Estimated by a model fitted to DFT

crystal	system	method	pairing energy for Ga_Cd^+1 + Zn_Cd^0 ⇌ (Ga_Cd-Zn_Cd)^+1 (positive if bound) [eV]
zincblende cadmium telluride	Ga–Zn defect pair (Ga_Cd–Zn_Cd)	ML-HSE06	0.07